Crystal & Space group & System & Theory & Remark & Result \\
\hline
orthorhombic Ca₃Ta₃PN₂O₆ & Ima2 & - & ML-DFT (r2SCAN) & - & electron effective mass 0.52 m0 \\
La4SbSeI4 & P2/m & - & ML-DFT (r2SCAN) & - & bulk modulus B 19.2 GPa \\
PbSnO₃–KNbO₃ heterointerface on PbHf₀.₂₅Ti₀.₇₅O₃(001) & - & - & an ML model of a dielectric-dependent hybrid + SOC & this method failed a lab check & valence-band offset (PbSnO₃ minus KNbO₃) 0.44 eV \\
CdTa2SiO8 & I-4m2 & temperature: 300 & ML-DFT (r2SCAN) & - & mean κ_lat at room temperature with no phonon–isotope scattering (r2SCAN phonon BTE) 7.2 W/(m·K) \\